Sc6TcPd5 in Cmmm, #65 was studied in ML-r²SCAN, where its bulk modulus equals 124 GPa.
Within ML-r2SCAN+rVV10, amorphous Al55B29Ca16 oxide (remark: a learned potential made the glass) is found to have a material density of 2.74 g cm⁻³.
Within ML-r2SCAN+rVV10, RbAlSe3 in P21/c, #14 is found to have a hole effective mass of 1.63 m₀.
the Cu (111)–1L SnO interface was studied in ML-r2SCAN+rVV10 with HSE06 band edges (remark: this method failed a lab check), where its Ec − EF at the interface equals 1.47 eV.
Within ML-r2SCAN with HSE06 band edges, C_N in chalcopyrite BeGeN2 (remark: further charges may be stable) is found to have a (0/+1) donor level above the valence band of 0.41 eV.
Sc6In2N in Cmc21 was studied in ML-r²SCAN, where its enthalpy of formation equals -0.79 eV/atom.
Within ML-HSE06, Mg3TeSe2 in Immm, #71 is found to have an estimated bandgap energy of 1.84 eV.
Ca12Nb3WO28 in P-1 was studied in ML-r²SCAN, where its bulk modulus equals 113 GPa.
the Rb4Mg2BeO5(0001) surface in R3, #146 was studied in ML-r²SCAN, where its surface energy per unit area equals 0.38 J m-2.
Within ML-r2SCAN+rVV10, the ScWB4(011) surface in Immm, #71 is found to have a surface energy per unit area of 3.15 J m-2.
the Mo3C2H(22-41) surface in P-62m, #189 was studied in ML-r²SCAN, where its E_vac − EF equals 4.22 eV.
NiMn2O4 in P2/m, #10 was studied in ML-r2SCAN+U and HSE06, where its ε∞ equals 5.17.
the junction between β-Al0.25In0.25Ga1.5O3 and β-AlIn0.25Ga0.75O3 (substrate: β-Al1.25In0.5Ga0.25O3(010)) was studied in an ML model of a dielectric-dependent hybrid+SOC (remark: this method failed a lab check), where its valence band offset (β-Al0.25In0.25Ga1.5O3 relative to β-AlIn0.25Ga0.75O3) equals 0.10 eV.
a-As18Si24Te58 was studied in an ML model of a learned potential, where its mass density ρm equals 4.56 g cm⁻³.
Within ML-r²SCAN, a dilute P solute in Sn in Fd-3m is found to have a dissolution energy from the elemental solute of 0.60 eV.
Ti3V8N12 in P63/mmc was studied in ML-PBEsol, where its shear modulus equals 232 GPa.